crystal	symmetry	method	ωp,min [eV]
Nb4C3P	P63/mmc, #194	ML-DFT-r2SCAN	3.37
Ir4BP3	Pm, #6	ML-DFT-r2SCAN	2.47
LaAg10In2	Fmmm, #69	ML-DFT-r2SCAN	4.06
CeIrGe	Pnma, #62	ML-DFT-r2SCAN	1.41